According to ML-r2SCAN with spin–orbit coupling, C18H16N2O6 (P-1, #2) has a CB spin-splitting coefficient α of 0.0000 eV Å.
At the ML-r2SCAN with spin–orbit coupling level, Ca2PaDyBi4 (P2/m, #10) shows a CB spin-splitting coefficient α of 0.0000 eV Å.
According to ML-r2SCAN with spin–orbit coupling, LaMgScO4 (Imma, #74) has a CB spin-splitting coefficient α of 0.0000 eV Å.
According to ML-r2SCAN with spin–orbit coupling, LiGeBiO4 (P222_1, #17) has a CB spin-splitting coefficient α of 0.6404 eV Å.
At the ML-r2SCAN with spin–orbit coupling level, PaIrO4F (C2/m, #12) shows a CB spin-splitting coefficient α of 0.0000 eV Å.
At the ML-r2SCAN with spin–orbit coupling level, KGaMo2O8 (C2/c) shows a CB spin-splitting coefficient α of 0.0000 eV Å.
At the ML-r2SCAN with spin–orbit coupling level, Na2SiSe3 (R3m, #160) shows a CB spin-splitting coefficient α of 0.0724 eV Å.
At the ML-r2SCAN with spin–orbit coupling level, Sb6S2Br7Cl7 (P-1) shows a CB spin-splitting coefficient α of 0.0000 eV Å.
According to ML-r2SCAN with spin–orbit coupling, SrLiBiSe3 (P2_1/m, #11) has a CB spin-splitting coefficient α of 0.0000 eV Å.
At the ML-r2SCAN with spin–orbit coupling level, InFe2AlS6 (C2/c) shows a CB spin-splitting coefficient α of 0.0000 eV Å.
According to ML-r2SCAN with spin–orbit coupling, CdLi2SiSe3S (P1, #1) has a CB spin-splitting coefficient α of 0.0768 eV Å.
According to ML-r2SCAN with spin–orbit coupling, Fr2RbLuF6 (Cmme) has a CB spin-splitting coefficient α of 0.0000 eV Å.
According to ML-r2SCAN with spin–orbit coupling, AgGaIBr3 (P1, #1) has a CB spin-splitting coefficient α of 0.1437 eV Å.
At the ML-r2SCAN with spin–orbit coupling level, C2H14N6O6P2Zn (Fdd2, #43) shows a CB spin-splitting coefficient α of 0.0186 eV Å.
At the ML-r2SCAN with spin–orbit coupling level, O28Br24N6 (P-1, #2) shows a CB spin-splitting coefficient α of 0.0000 eV Å.
According to ML-r2SCAN with spin–orbit coupling, Ca2ThS6 (P42/nmc) has a CB spin-splitting coefficient α of 0.0000 eV Å.
At the ML-r2SCAN with spin–orbit coupling level, CsNb3O6(TeO3)2 (Pbcm, #57) shows a CB spin-splitting coefficient α of 0.0000 eV Å.
According to ML-r2SCAN with spin–orbit coupling, Sr2Ca3La5Ag5Se15 (Cmcm, #63) has a CB spin-splitting coefficient α of 0.0000 eV Å.
According to ML-r2SCAN with spin–orbit coupling, NiGa2Br6 (R3) has a CB spin-splitting coefficient α of 0.0917 eV Å.
At the ML-r2SCAN with spin–orbit coupling level, Na2ZrF6 (R-3, #148) shows a CB spin-splitting coefficient α of 0.0000 eV Å.
According to ML-r2SCAN with spin–orbit coupling, Na2Sr3P4 (P2_1/c, #14) has a CB spin-splitting coefficient α of 0.0000 eV Å.
At the ML-r2SCAN with spin–orbit coupling level, BaCu(PO4)F (P2_12_12_1, #19) shows a CB spin-splitting coefficient α of 0.0680 eV Å.
According to ML-r2SCAN with spin–orbit coupling, C14H10ClP3Pt (C2/c) has a CB spin-splitting coefficient α of 0.0000 eV Å.
At the ML-r2SCAN with spin–orbit coupling level, C4H14P2O10Nb2V2 (P2_1/c, #14) shows a CB spin-splitting coefficient α of 0.0000 eV Å.
At the ML-r2SCAN with spin–orbit coupling level, SrBr2·H2O (Pnma) shows a CB spin-splitting coefficient α of 0.0000 eV Å.
At the ML-r2SCAN with spin–orbit coupling level, SrSb7Te20Mo4Br (P3_221, #154) shows a CB spin-splitting coefficient α of 0.3631 eV Å.
According to ML-r2SCAN with spin–orbit coupling, In2(CN2)3 (C2/m, #12) has a CB spin-splitting coefficient α of 0.0000 eV Å.
According to ML-r2SCAN with spin–orbit coupling, CrMo2SbO8 (P-1, #2) has a CB spin-splitting coefficient α of 0.0000 eV Å.
According to ML-r2SCAN with spin–orbit coupling, BaLaAuSe2S (Cmcm) has a CB spin-splitting coefficient α of 0.0000 eV Å.
At the ML-r2SCAN with spin–orbit coupling level, Sr6Li2Ag3Hg4Cl30 (P-1, #2) shows a CB spin-splitting coefficient α of 0.0000 eV Å.
According to ML-r2SCAN with spin–orbit coupling, RbSn2P3O10 (Pbcn, #60) has a CB spin-splitting coefficient α of 0.0000 eV Å.
At the ML-r2SCAN with spin–orbit coupling level, Ba3Sr9Al4CdSb4S13 (P3) shows a CB spin-splitting coefficient α of 0.0904 eV Å.